Approximate values from a learned model for materials that may not exist

formula, space group, method, C_abs/V of a small sphere in water (700–1350 nm) [μm²/μm³]
ZrAu₂Rh₃ intermetallic, P4/mmm, ML-DFT (r2SCAN), 4.4
Hf₁₀TaVGa₄Ni₄, P4/mmm, ML-DFT (r2SCAN), 4.6
hafnium manganese phosphide (HfMnP₂), P-3m1, ML-DFT (r2SCAN), 5.8
La₂HfScSn₂Ru₂, P6₃mc, ML-DFT (r2SCAN), 5.2